| Formula | Space group | System | Functional | Remark | Result |
|---|---|---|---|---|---|
| Pt5In | C2/m | (211) surface | ML-r2SCAN meta-GGA | - | work function 5.19 eV |
| Ga0.66Al0.34O1.5 glass | - | - | an ML model of a learned potential | - | density 3.88 g/cm³ |
| C6H24Cl6N3Sc | P-1, #2 | - | ML-r2SCAN+rVV10 | - | mean electron effective mass 23.8 m_e |
| VAu2/AlP(001) interface | - | - | ML-r2SCAN with HSE06 band edges | this method failed a lab check | electron barrier 0.82 eV |